Surrogate-model predictions

monoclinic ZrO2, Hf_Zr substitution next to Zr substituting for O by ML-predicted HSE06 -> E_B (neutral) 0.2 eV
bixbyite In2O3, single Mo atom replacing In in the first coordination shell of Na on the In sublattice by estimated HSE06 -> neutral complex dissociation energy 4.91 eV
hafnon (HfSiO4), complex of carbon replacing a silicon atom and substitutional nitrogen on the oxygen sublattice by estimated HSE06 -> energy gain upon C_Si(0) + N_O(+5) → C_Si–N_O(+5) 3.34 eV
cubic diamond (C), vacancy left by a missing C atom next to an interstitial Cr atom by ML-estimated HSE06 -> charge-neutral pair binding energy 9.45 eV
diamond-cubic Ge (Fd-3m), complex of interstitial F and La on the Ge sublattice at nearest-neighbour separation by estimated HSE06 -> binding energy (positive if they attract) (La_Ge(0) + F_i(-1) → La_Ge–F_i(-1)) 0.77 eV
4H-SiC, substitutional Sn on the C sublattice paired with Te substituting for C by ML-predicted HSE06 -> binding energy with the Fermi level at the valence band's top -0.96 eV
beta-Ga2O3, nearest-neighbor pair of carbon substituting for gallium and aluminum on the gallium site by surrogate HSE06 -> complex binding energy, Al_Ga(0) + C_Ga(+2) → Al_Ga–C_Ga(+2) 0.06 eV
zinc-blende GaSb, fluorine substituting for antimony next to iodine at an antimony site by ML-predicted HSE06 -> fixed-charge binding energy for F_Sb(0) + I_Sb(0) → F_Sb–I_Sb(0) 1.27 eV
theta-Al2O3 (C2/m), Lu on Al's site next to Mg on Al's site by surrogate HSE06 -> pair binding energy at total charge +1 0.36 eV
cubic CeO2, Sr substituting for Ce immediately neighbouring N substituting for O by ML-predicted HSE06 -> binding energy (positive if they attract) (N_O(+5) + Sr_Ce(-2) → N_O–Sr_Ce(+3)) 1.99 eV
2H-AlN, B on Al's site next to interstitial Co by surrogate HSE06 -> binding energy (attraction positive) for B_Al(0) + Co_i(+1) → B_Al–Co_i(+1) 0.79 eV
wurtzite GaN, nearest-neighbor pair of a nitrogen vacancy and hafnium at a gallium site by ML-estimated HSE06 -> pair binding energy at total charge +2 -0.57 eV
α-quartz SiO2, extra, interstitial Cr atom beside Ge in place of one Si atom by ML-predicted HSE06 -> defect-pair binding energy for Ge_Si(0) + Cr_i(+2) → Ge_Si–Cr_i(+2) 0.11 eV
HfZrO4 (Pc), Fe on the Zr site next to a Cu atom at an interstitial site, an ordered alloy by surrogate HSE06 -> energy gain upon Fe_Zr(-2) + Cu_i(+1) → Fe_Zr–Cu_i(-1) 0.98 eV
antiferrodistortive SrTiO3, Ca on Ti's site next to Re on Ti's site by ML-predicted HSE06 -> binding energy of the 0 complex 0.23 eV
β-Si3N4 (P63/m), nearest-neighbor pair of a tin atom occupying a silicon site and sulfur substituting for nitrogen by ML-predicted HSE06 -> pair binding energy at total charge -1 2.31 eV